formula, space group, case, functional, remark, result
"CdS1−xSex (x = 0.1875)/Cd0.9375Mg0.0625S0.0625Se0.9375 interface, (001) orientation, at the in-plane lattice constant of Hg0.6875Zn0.3125Se", -, -, ML-HSE06 with spin–orbit coupling, this method failed a lab check, conduction band offset Ec(Cd0.9375Mg0.0625S0.0625Se0.9375) − Ec(CdS0.8125Se0.1875) -0.03 eV
Ca2Bi2Se5, No. 164, "Cu_{Bi}, growth conditions most conducive to defect formation", ML-r2SCAN+rVV10 with HSE06 band edges, further charges may be stable, formation energy for EF in the middle of the band gap 0.50 eV
KSr7Pb8O16, No. 139, -, ML-r2SCAN+U, -, heat of formation -2.04 eV atom⁻¹
BiB2O4F, P32, "Ge on Bi's site, in the growth that favours it most", ML-r2SCAN with HSE06 band edges, further charges may be stable, formation energy for EF in the middle of the band gap 1.71 eV